According to ML-r2SCAN, Y2Zr2Mo3Ir [Pnnm] has a DOS at EF of 0.9 per eV per atom.